Surrogate-model predictions

Crystal & Space group & Case & Theory & Remark & Result \\
\hline
monoclinic HfO2 & - & first-neighbour pair formed by N at an interstitial site and Ca at a site normally held by Hf & ML-HSE06 & shallow levels aren't counted & -1/-3 level below the conduction band minimum 2.47 eV \\
bulk 2H-WSe2 & - & one Cl atom in an interstitial position paired with an extra Fe atom between lattice sites at nearest-neighbour distance & surrogate HSE06 & shallow levels aren't counted & +1/0 thermodynamic level below the CBM 0.26 eV \\
wurtzite AlN & - & complex of Ca on the Al site and Sr at an Al site & ML-HSE06 & shallow levels aren't counted & E_C − ε(-1/-2) 3.68 eV \\
2H-MoS2 & - & nearest-neighbor pair of nitrogen in place of one sulfur atom and a lanthanum atom occupying a molybdenum site & ML-HSE06 & shallow levels aren't counted & transition level below conduction band (-1/-2) 0.51 eV \\
InGaZnO4 & P2/m & F_O-P_O pair, an ordered alloy & estimated HSE06 & shallow levels aren't counted & distance of the +2/+1 level below the conduction band 1.34 eV \\
zinc-blende InP & F-43m & complex of cadmium in place of one indium atom and rhenium substituting for indium & surrogate HSE06 & shallow levels aren't counted & depth of the 0/-1 level below the CBM 0.02 eV \\
4H-SiC & - & Ga_Si-S_Si pair & ML-estimated HSE06 & shallow levels aren't counted & +1/0 transition level relative to the CBM (downward) 0.77 eV \\